| Formula | Symmetry | System | Functional | Remark | Result |
|---|---|---|---|---|---|
| Nb4In5NaO18 | Cm | - | ML-r²SCAN | - | formation energy -2.37 eV/atom |
| amorphous Nb87Ta13 oxide | - | - | ML-r2SCAN with HSE06's shift | a learned potential made the glass; this method failed a lab check | estimated Tauc gap 4.16 eV |
| InSr4Ge | C2/c | (110) slab | ML-r²SCAN | - | surface energy 0.52 J/m2 |
| Y3HgSe2 | P-3m1 | - | ML-r2SCAN+rVV10 | - | shear modulus 35.2 GPa |
| Au9Ag2Pd | P-1 | - | ML-r²SCAN | - | plasma frequency 7.22 eV |
| AgLaCaTe3 | Cmcm | - | ML-r2SCAN+rVV10 | without LO-TO splitting | highest zone-center phonon 165 cm-1 |
| ordered V3Sn0.75Ge0.25 | Pmmm | (111) slab | ML-GGA-PBEsol | - | work function 4.20 eV |
| amorphous Zr51Ta28Sr21 oxide | - | - | ML-r2SCAN+rVV10 | a learned potential made the glass | Young's modulus 101 GPa |
| SnCu2 | Pnma | neutral copper vacancy, Cu-rich | ML-r²SCAN | - | formation energy -0.04 eV |
| CdMgAgTlSe4 | P222_1 | - | ML-r²SCAN | - | hole mass 0.92 m_e |
| MgNb2O6 (magnesium niobate) | P2_1/c | chlorine substitutional on oxygen, in the growth that favours it most | ML-r2SCAN with HSE06 band edges | further charges may be stable | formation energy with Fermi level in mid gap 0.53 eV |
| ZnSc2O4 | Fd-3m | (111) surface, from the bulk band edges | ML-r²SCAN | - | ionization potential 4.38 eV |
| In0.375Ga0.625As0.8125Sb0.1875/InP on GaAs(001) | - | - | ML-HSE06+SOC | this method failed a lab check | hole barrier from the first layer into the second 0.75 eV |
| Pt(111)–single-layer MoSi2N4 interface | - | - | ML-r2SCAN+rVV10 | - | unrelaxed work of separation 0.55 J/m² |
| zirconium aluminum oxynitride glass (Al/(Zr+Al) = 0.22, N/(N+O) = 0.5) | - | - | ML-r2SCAN+rVV10 | a learned potential made the glass | formation energy -2.53 eV/atom |
| Sn3Ag12In9Tm2 | P-3 | - | ML-r²SCAN | - | formation energy -0.13 eV/atom |
| Mn2NpBa7C4O21 | P-3m1 | - | ML-r2SCAN+U and HSE06 | - | electronic permittivity 3.41 |
| glassy Fe0.81Ta0.03P0.16 | - | - | ML-r²SCAN | a learned potential made the glass; the modulus is about 15% above a fully relaxed glass's | Young's modulus 148 GPa |
| Cu6As4S9 | P2_1 | temperature: 300 | ML-r2SCAN+rVV10 | - | mean lattice thermal conductivity with one isotope of each element at 300 K by the Boltzmann equation in r2SCAN 2.86 W/(m K) |
| La3InO6 | R-3 | (21-31) surface | an ML model of the study of adsorption in HSE06 (starting from r2SCAN's structures) | - | adsorption energy of F by HSE06 -0.12 eV |
| a-Si0.92Ti0.08Ox | - | - | ML-r²SCAN | a learned potential made the glass | estimated gap with tail states 4.19 eV |
| germanium scandium oxynitride glass (Sc/(Ge+Sc) = 0.13, N/(N+O) = 0.28) | - | - | ML-HSE | a learned potential made the glass | estimated gap with tail states 3.63 eV |
| a-SiO2/a-HfO2 heterostructure with a ternary oxide interlayer of 75 cation% Ca and 25 cation% Ag | - | - | ML-r²SCAN | a learned potential made the glass; this method failed a lab check; the HfO2 is largely crystalline | threshold shift -1.034 V |
| ordered ZnTe0.25S0.75 | Pmm2 | - | ML-DD-RSH-CAM with spin-orbit coupling | - | estimated band gap 2.42 eV |
| In0.25Ga0.75P/ZnSe on In0.035Al0.965As(001) | - | - | ML-HSE06+SOC | this method failed a lab check | hole barrier from the first layer into the second 0.51 eV |
| Ta (tantalum) | P6_3/mmc | dilute Cr dopant | ML-r²SCAN | - | heat of solution from its element 0.44 eV |
| V21Sc6Si26 | Fm-3m | - | ML-r²SCAN | - | bulk modulus 168 GPa |
| GaWSc6 | Pm-3 | - | ML-r²SCAN | - | bulk modulus 76 GPa |
| SrSmAl4SiAg | Pmm2 | - | ML-r²SCAN | 4f levels left out | estimated band gap 0.00 eV |
| Au6Cu5Pd | Cmmm | - | ML-r²SCAN | - | estimated band gap 0.00 eV |
| Mo4Si | R32 | (10-10) slab | an ML model of the study of adsorption in HSE06 (starting from r2SCAN's structures) | - | adsorption energy of S by HSE06 -2.82 eV |
| ordered Zn0.75Mg0.25S | R3m | (11-20) slab | ML-r2SCAN+rVV10 | - | surface energy 0.67 J/m2 |